# Surrogate-model predictions for known or invented materials

Ni7BiP in Pmmm / ML-r2SCAN / magnetisation: 0.05 T